Estimates for ideal, clean interfaces

ML-predicted r2SCAN+rVV10 gives orthorhombic TiGe2(010) with a L21 Co2FeAl(111) overlayer a work of separation of 3.52 J/m².
ML-predicted r2SCAN+rVV10 gives tetragonal AlInP2(001) [zincblende (100)] with an orthorhombic BaSiO3(001) overlayer a work of separation of 0.92 J/m².